Estimated by a model fitted to DFT

crystal & case & functional & migration barrier [eV] \\
\hline
WC-type TaN & migration of the Ni$_{N}$–V$_{N}$ pair & surrogate DFT-r2SCAN & 4.77 \\
Si & migration of the Br$_{Si}$–V$_{Si}$ pair, q=+2 & ML-DFT-r2SCAN & 2.12 \\
Ir & migration of the P$_{Ir}$–V$_{Ir}$ pair & ML-estimated DFT-r2SCAN & 1.67 \\
ZnSe & C$_{i}$ migration, q=-1 & surrogate DFT-HSE06 & 0.97 \\
zircon-type HfSiO$_{4}$ & migration of the P$_{O}$–V$_{O}$ pair, q=+3 & surrogate DFT-r2SCAN & 2.6 \\
4H-SiC & migration of the Bi$_{Si}$–V$_{Si}$ pair, q=+2 & ML-DFT-HSE06 & 6.49 \\
CdTe & Ti$_{i}$ migration, q=+1 & surrogate DFT-r2SCAN & 1.06 \\
β-Ga$_{2}$O$_{3}$ & W$_{i}$ migration, q=+4 & surrogate DFT-r2SCAN & 1.42 \\